Estimates for ideal, clean interfaces

{"formula": "C15 PrPt2 (111)/hexagonal Hf (0001) junction", "xc": "estimated r²SCAN+rVV10", "work of separation [J/m²]": 3.7}
{"formula": "hexagonal Zr5Al3C (10-10)/B1 LiF (100) junction", "xc": "estimated r²SCAN+rVV10", "remark": "this method failed a lab check: work of separation", "work of separation [J/m²]": 0.5}
{"formula": "R-3m CuGaO2(01-12) on I41/amd TiO2(101)", "xc": "estimated r²SCAN+rVV10", "work of separation [J/m²]": 0.6}
{"formula": "delafossite PtCoO2 (01-12)/orthorhombic Au2O3 (100) junction", "xc": "estimated r²SCAN+rVV10", "remark": "this method failed a lab check: work of separation", "work of separation [J/m²]": 1.9}
{"formula": "cubic V3Ge (100)/D8m W5Si3 (100) junction", "xc": "estimated r²SCAN+rVV10", "work of separation [J/m²]": 3.5}
{"formula": "R-3m Ba2NF(0001) on C2/c GdNbO4(010)", "xc": "estimated r²SCAN+rVV10", "work of separation [J/m²]": 1.2}
{"formula": "hexagonal InN (10-10)/rhombohedral RbTmS2 (0001) junction", "xc": "estimated r²SCAN+rVV10", "work of separation [J/m²]": 0.4}
{"formula": "Sc (0001)/Mo-terminated rhombohedral MoB2-type MoB2 (0001)", "xc": "estimated r²SCAN+rVV10", "remark": "this method has passed no lab check, and failed one on pairs that react", "work of separation [J/m²]": 3.7}
{"formula": "monoclinic LaTaO4 (100)/rhombohedral KNdTe2 (10-14) junction", "xc": "estimated r²SCAN+rVV10", "work of separation [J/m²]": 0.7}
{"formula": "face-centered cubic Rh (100)/cubic Mg2Si (111) junction", "xc": "estimated r²SCAN+rVV10", "remark": "this method failed a lab check: work of separation", "work of separation [J/m²]": 3.5}
{"formula": "I41md NbAs(001) on I4/mcm V5Si3(100)", "xc": "estimated r²SCAN+rVV10", "work of separation [J/m²]": 6}
{"formula": "monoclinic Ni3Sn4 (20-1)/rhombohedral RbSmO2 (0001) junction", "xc": "estimated r²SCAN+rVV10", "remark": "this method failed a lab check: work of separation", "work of separation [J/m²]": 0.5}
{"formula": "orthorhombic TiGe2 (010)/hexagonal AuSn (0001) junction", "xc": "estimated r²SCAN+rVV10", "work of separation [J/m²]": 2}
{"formula": "cubic PtAl (100)/tetragonal Mo2N (101) junction", "xc": "estimated r²SCAN+rVV10", "work of separation [J/m²]": 3.7}
{"formula": "body-centered cubic Li (111)/cubic Mg2Sn (111) junction", "xc": "estimated r²SCAN+rVV10", "remark": "this method failed a lab check: work of separation", "work of separation [J/m²]": 1.3}
{"formula": "rhombohedral Ni3C (01-12)/B32 LiGa (111) junction", "xc": "estimated r²SCAN+rVV10", "work of separation [J/m²]": 2.9}